Machine-learning estimates for possibly hypothetical materials (not calculations)

When AsPd6Sc (P4/mmm, no. 123) is calculated with ML-r2SCAN meta-GGA, the Poisson ratio is 0.356.

We ran ML-r2SCAN meta-GGA on Ca2Ga6Ru (C2/m, no. 12) and found that its daylight through a 10 nm film is 18.4 %.